Estimated by a model fitted to DFT

crystal & system & theory & migration barrier [eV] \\
\hline
4H-SiC & diffusion of interstitial Ni, 1+ charge state & estimated HSE06 hybrid DFT & 1.63 \\